Surrogate-model predictions for real and hypothetical materials

When amorphous SiO2/HfO2 with an oxide layer of 75% V and 25% Pm is calculated with ML-r2SCAN meta-GGA (remark: a learned potential made the glass; this method failed a lab check; the HfO2 is largely crystalline), the threshold voltage shift is -0.276 V.